Surrogate-model predictions

alpha-Al2O3, (Se_O + K_Al) complex
functional: ML-estimated HSE06 hybrid DFT
remark: shallow levels aren't counted
(0/+) defect level above the top of the valence band: 1.89 eV

4H-CSi, (Mg_C + B_Si) complex
functional: ML-predicted HSE06 hybrid DFT
remark: shallow levels aren't counted
(2-/-) defect level above the top of the valence band: 2.3 eV

alpha-quartz SiO2 (P3221), B on Si's site next to Li on Si's site
functional: ML-predicted HSE06 hybrid DFT
remark: shallow levels aren't counted
(4-/3-) defect level above the top of the valence band: 5.55 eV

alpha-GaN, (Nb_Ga + Mn_Ga) complex
functional: estimated HSE06 hybrid DFT
binding energy E_b (positive = bound) for Mn_Ga^{-} + Nb_Ga^{+} -> (Mn_Ga–Nb_Ga)^{0}: 0.88 eV

monoclinic Ga2O3, (Cu_i + V_O) complex
functional: ML-predicted HSE06 hybrid DFT
binding energy E_b (positive = bound) for Fermi level at the host's own trapped hole's level: -1.91 eV

monoclinic O2Zr, (Li_i + F_i) complex
functional: surrogate HSE06 hybrid DFT
remark: shallow levels aren't counted
(0/+) defect level above the top of the valence band: 1.08 eV

wurtzite AlN (P63mc), Zn on Al's site next to Zr on Al's site
functional: ML-predicted HSE06 hybrid DFT
remark: shallow levels aren't counted
(0/+) defect level below the bottom of the conduction band: 5.2 eV

c-Si, (Pt_Si + Pd_Si) complex
functional: ML-predicted HSE06 hybrid DFT
remark: shallow levels aren't counted
(2-/-) defect level above the top of the valence band: 1.05 eV